Estimates, from a fitted model

# ML-estimated lattice thermal conductivity [W/(m K)]; ML-estimated average atomic volume [Å³]; ML-estimated enthalpy of formation [eV/atom]; ML-estimated thermal conductivity [W/(m K)]; ML-estimated T_m [K]
AgScTe2 | 0.76, 26.8, -0.92, 1.00, 1322
FeLiSe2 | 2.7, 21.6, -0.76, 4.44, 1049
cubic NbSnPt (F-43m) | 4.0, 19.55, -0.48, 5.7, 1684
Gd2PbPt2 | 2.8, 22.6, -1.01, 18.5, 1783
Ca0.9Sr0.1Co1.84As2 | 4.8, 16.91, -0.64, 14.0, 1397
Ce0.91Co0.4Fe3.6Sb11.97 | 1.5, 22.2, -0.22, 1.67, 1176
Sr0.644Ca0.276Fe4Sb12.04 | 1.6, 22.7, -0.19, 1.71, 1123
cubic ReTeO0.05S0.95 (F-43m) | 12, 21.2, -0.43, 6.2, 1628
Ce0.91Fe3.76Ge0.24Sb11.97 | 1.4, 22.4, -0.23, 1.74, 1191
Pt0.92Ir0.08Sb2 | 5.0, 22.4, -0.52, 4.67, 1439
TaCo0.9Ni0.1Sn | 5.9, 17.46, -0.27, 6.3, 1678
cubic PIO (F-43m) | 2.7, 26.9, -0.84, 2.95, 490
YbPdSn | 2.5, 21.5, -0.89, 15.0, 1447
As2ErZn2 | 3.7, 20.7, -0.76, 3.09, 1553
FeIrSb6 | 3.3, 23.8, -0.25, 4.01, 1149
Pt0.995Rh0.005Sb2 | 6.9, 22.3, -0.55, 7.2, 1481
FeSb2S | 4.0, 20.4, -0.30, 4.23, 1109
AgIn0.1Al0.9Se2 | 0.58, 24.3, -0.69, 0.60, 1207
FeAs2S | 12, 16.46, -0.36, 7.8, 1193
InAs0.99P0.01 | 17, 27.8, -0.30, 17.0, 1168
Sr0.94Ru3.92Ir0.08Sb12.08 | 1.9, 23.6, -0.32, 2.10, 1387
YbGe2Bi2 | 2.1, 26.0, -0.39, 11.9, 948
Ce0.91Sb11.97Fe3.2Ru0.8 | 1.5, 22.5, -0.24, 1.71, 1211
La0.89Pt0.05Fe3.95Sb12.02 | 1.5, 22.4, -0.22, 1.77, 1217